Formula & Space group & Method & Remark & Result \\
\hline
(1 2 1)-oriented tetragonal AlAs4CuSn2 surface & #82 & ML-DFT-r2SCAN & - & IP 4.97 eV \\
amorphous SrO2/InAlAs2 gate stack & - & ML-r2SCAN with hybrid band edges & a learned potential made the glass; this method failed a lab check & conduction band lineup (SrO2 measured from InAlAs2) 1.37 eV \\
triclinic (NH4)2Mg5(HPO3)6·4H2O & #2 & ML-r2SCAN+rVV10 & - & effective mass (holes) 19.7 m0 \\
amorphous Hf58Ta42 oxide & - & ML-r2SCAN+rVV10 & a learned potential made the glass & density (d) 8.76 g/cm3 \\
Y0.5Bi0.5ScO3/BiAl0.5Ga0.5O3 on NaNbO3(001) & - & an ML model of a dielectric-dependent hybrid + spin-orbit coupling & this method failed a lab check & conduction band lineup (BiAl0.5Ga0.5O3 measured from Y0.5Bi0.5ScO3) -1.37 eV \\
amorphous Si65Al22Sc7Mg6 oxide & - & ML-DFT-r2SCAN & a learned potential made the glass & formation energy per atom (ΔE_f) -3.00 eV atom⁻¹ \\
Gd2ReC2 & Pnma & ML-DFT-r2SCAN & - & estimated VBM–CBM gap 0.00 eV \\
GdSi2/GaAs(001) metal-semiconductor junction & - & ML-r2SCAN with HSE06 band edges & this method failed a lab check; 4f levels left out & n-type Schottky barrier height 0.51 eV \\
monoclinic Cu2H2Hf8N12O & #15 & ML-r2SCAN+rVV10 & - & formation energy per atom -1.55 eV atom⁻¹ \\
hexagonal N3TiVZn & #186 & ML-DFT-r2SCAN & - & formation energy per atom -1.08 eV atom⁻¹ \\
amorphous Ta2O5-Bi2O3-SiO2-La2O3 (molar ratio 42.9:28.6:21.4:7.1) & - & ML-r2SCAN+rVV10 & a learned potential made the glass & formation energy per atom (E_form) -2.67 eV atom⁻¹ \\
Ti2Cr2N5 & P-3m1 & ML-DFT-r2SCAN & - & B_0 249 GPa \\
junction between GaP and In0.125Ga0.875P grown on GaP(001) & - & ML-HSE06 + spin-orbit coupling & this method failed a lab check & valence band lineup (GaP measured from In0.125Ga0.875P) -0.07 eV \\
amorphous Te19Si7S74 & - & ML-r2SCAN+D3 & a learned potential made the glass & estimated band gap excluding tail states 1.65 eV \\
(1 0 3)-oriented tetragonal Fe2NdSn2 surface & #139 & ML-RPBE & - & energy of nitrogen adsorption with the revised Perdew–Burke–Ernzerhof (RPBE) functional 0.11 eV \\
amorphous Se51S26Te12Sb11 & - & ML-r2SCAN+D3 & a learned potential made the glass & estimated band gap excluding tail states 1.26 eV \\